crystal; space group; theory; electrical resistivity at 300 K [μΩ·cm]
Zn5CN2; P-4m2, No. 115; ML-PBEsol+SOC; 44.2